Estimates, from a fitted model

Columns: ML-estimated fundamental band gap [eV]; ML-estimated highest zone-center phonon frequency [cm⁻¹]; ML-estimated room-temperature thermal conductivity [W/(m K)]
KYTe2 = 2.44 167 2.20
GeSe1.96Na0.04 (space group I-42d) = 2.31 312 1.62
Al0.018Ga0.02Sn0.99TeAs0.002 (space group Fm-3m) = 0.25 63.2 2.61
Sn0.3Ca0.7S = 2.35 290 1.72
Hg5In2S8 = 1.81 345 0.96
Cr4P2Cl3 = 1.30 426 2.93
SrHgTiS4 = 2.29 443 0.70
Zn2V2Te7 = 0.38 276 0.97